ML estimates for known or invented materials.

Calculations on Hf2Mg3ZnGa2Pd4 (No. 25) with ML-r2SCAN yield an imaginary part of the interband dielectric function at 2 eV of 16.4.
Calculations on LaPd2Au2Cu (No. 65) with ML-r2SCAN yield an imaginary part of the interband dielectric function at 2 eV of 20.3.
With ML-r2SCAN, we obtain for NdAu11Si (No. 12) an imaginary part of the interband dielectric function at 2 eV of 14.8.
Calculations on Y3TiPt12 (P4/mmm) with ML-r2SCAN yield an imaginary part of the interband dielectric function at 2 eV of 33.3.